Values estimated by a neural network (not first-principles results).

Calculations on orthorhombic WZr3N6 [Cmc21] (temp. 300 K) with ML-r²SCAN yield a lattice thermal conductivity of 6.7 W/(m K).
Calculations on Ni (111) [Fm-3m] on TaON (11-1) [P21/c] with ML-r²SCAN+rVV10 yield a shortest distance across of 1.93 Å.
Calculations on orthorhombic Sr6Ca10Mg9Ge4Pd6 [Pmmn] with ML-r²SCAN yield a Debye temperature of 263 K.
With ML-r²SCAN, we obtain for monoclinic In15BiPb8O40 [Cm] a net moment of 0.000 μB per atom.